Properties predicted by machine learning for real and hypothetical materials

Task: estimate the ML-GGA-PBEsol result for Ba$_3$Mn$_{10}$Sr$_3$ (space group Cm, monoclinic).
Answer: bulk modulus K 31 GPa

Task: estimate the ML-r²SCAN result for V$_\text{Ba}^{0}$ in BaPdSn (space group P2$_1$3, cubic) (Ba-rich chemical potentials).
Answer: defect formation enthalpy ΔH$_f$ 3.2 eV

Q: What does ML-evGW0 give for BaP$_2$ (space group C2/m, monoclinic)?
A: The predicted band gap is 1.0 eV.

Task: estimate the ML-r²SCAN result for the (011) facet of CoNi$_2$ (space group Immm, orthorhombic).
Answer: E$_{vac}$ − E$_F$ 4.7 eV

Task: estimate the ML-r²SCAN result for Mg$_6$Ni$_5$ (space group Immm, orthorhombic).
Answer: formation energy from the elements -0.1 eV per atom

Task: estimate the ML-r2SCAN+rVV10 result for the (101) surface of Pt2OS (space group P-4m2).
Answer: specific surface energy 1.1 J m-2

Q: What does ML-r2SCAN+rVV10 with HSE06 band edges give for interstitial S in HgCd2S3 (space group Cc) (in the growth that favours it most) (remark: further charges may be stable)?
A: The ΔH$_f$ (E$_F$ = E$_{VBM}$ + E$_g$/2) is 1.5 eV.

Q: What does ML-r2SCAN+U give for IrO$_4$Ti (space group C2, monoclinic)?
A: The predicted band gap is 0.0 eV.

Q: What does ML-r²SCAN give for non-crystalline Ti–Si–As (14 at.% Ti, 38 at.% Si and 48 at.% As) (remark: a learned potential made the glass)?
A: The low-frequency dielectric constant is 16.

Q: What does ML-r2SCAN+rVV10 with HSE06 band edges give for the trigonal Ta$_2$C(01$\bar{1}$1)/orthorhombic PrScO$_3$(101) interface (remark: this method failed a lab check; 4f levels left out)?
A: The electron Schottky barrier is 2.1 eV.

Task: estimate the ML-r²SCAN result for V$_\text{N}^{0}$ in N$_6$ThY$_5$ (space group C2/m, monoclinic) (N-rich chemical potentials).
Answer: defect formation enthalpy ΔH$_f$ 4.2 eV

Q: What does ML-r2SCAN+rVV10 give for a Cd(0001)/ZrSiO$_4$(101) (zircon structure) stack (remark: this method failed a lab check)?
A: The ideal work of separation is 0.8 J m-2.

Task: estimate the ML-HSE result for Ag$_4$Au$_4$In$_3$ (space group Immm, orthorhombic).
Answer: predicted band gap 0.0 eV

Task: estimate the ML-r2SCAN+rVV10 with HSE06 band edges result for the rhombohedral PdCoO$_2$(0001)/cubic CdS(110) interface (remark: this method failed a lab check).
Answer: electron Schottky barrier 0.1 eV

Task: estimate the ML-r²SCAN result for an amorphous SiO$_2$–HfO$_2$ dielectric stack incorporating a layer of Sn–Ti–O with cation fractions of 75% Sn and 25% Ti (remark: a learned potential made the glass; this method failed a lab check; the HfO2 is largely crystalline).
Answer: V$_t$ shift -0.07 V

Task: estimate the ML-r2SCAN+rVV10 result for BiGaHf$_2$O$_{16}$Ti$_4$ (space group P2, monoclinic).
Answer: modulus of elasticity in shear 76 GPa

Task: estimate the ML-r2SCAN+rVV10 with HSE06 band edges result for the ZrTe$_2$/single-layer MoSi$_2$N$_4$ junction (remark: this method failed a lab check).
Answer: electron Schottky barrier 1.4 eV

Q: What does ML-r2SCAN+rVV10 give for non-crystalline P–N–H (79 at.% P, 17 at.% N and 4 at.% H, 2.418 g/cm3) (remark: a learned potential made the glass)?
A: The Young modulus is 89 GPa.

Task: estimate the ML-r2SCAN+rVV10 result for the (0001) surface of CuScTe2 (space group P-31m).
Answer: E$_{vac}$ − E$_F$ 4.7 eV

Q: What does ML-r2SCAN+rVV10 give for orthorhombic WTe$_2$(001) on top of tetragonal InGaP$_2$(100) [zincblende (110)] (remark: this method failed a lab check)?
A: The ideal work of separation is 0.3 J m-2.

Task: estimate the ML-r2SCAN+rVV10 result for a CoAl(110)/MgTiO$_3$(10$\bar{1}$4) (ilmenite structure) stack (remark: this method failed a lab check).
Answer: ideal work of separation 1.2 J m-2

Q: What does ML-r2SCAN+rVV10 with HSE06 band edges give for rhombohedral CaGa$_2$As$_2$(20$\bar{2}$5) grown on InSe(0001) (P6$_3$/mmc)?
A: The valence band offset (film relative to the substrate) is 1.9 eV.

Q: What does ML-r²SCAN give for Nb$_2$Pd$_3$Rh$_3$Si (space group P$\bar{6}$2m, hexagonal)?
A: The ħω_p is 2.9 eV.

Q: What does ML-r²SCAN give for Cu$_6$GaSc (space group P4/mmm, tetragonal)?
A: The ħω_p is 5.3 eV.